Properties predicted by machine learning for known or invented materials (not first-principles results):

Formula & Space group & Functional & Estimated E$_{gap}$ [eV] \\
\hline
BiPd$_{14}$Cr & I4mm & ML-DFT-r2SCAN & 0.00 \\